ML estimates for known or invented materials (not simulated directly):

When the (10-1) facet of Hf6Al6NiIr2Rh2Au (#8) is calculated with ML-RPBE, the ΔE_ads(OOH) at the RPBE level is 1.85 eV.